These calculated values have been blurred a little, so none is exact

Within approximate HSE06 hybrid DFT, Lu_Hf-W_Hf in monoclinic HfO2 (P21/c) is found to have a binding energy (positive if they attract) (Lu_Hf(-1) + W_Hf(+2) → Lu_Hf–W_Hf(+1)) of 0.95 eV.
Within approximate HSE06 hybrid DFT, C_Si-Na_i in quartz (SiO2) (P3221) (remark: C_Si–Na_i can rearrange into a lower defect) is found to have a binding energy (positive if they attract) (C_Si(+1) + Na_i(+1) → C_Si–Na_i(+2)) of 0.02 eV.
Li_Ga-Zr_Ga in β-Ga2O3 (C2/m) was studied in approximate HSE06 hybrid DFT, where its binding energy (positive if they attract) (Li_Ga(+1) + Zr_Ga(+1) → Li_Ga–Zr_Ga(+2)) equals -0.38 eV.
Within approximate HSE06 hybrid DFT, Al_Si-Al_Si in zinc-blende SiC is found to have a binding energy (positive if they attract) (Al_Si(-1) + Al_Si(-1) → Al_Si–Al_Si(-2)) of -0.05 eV.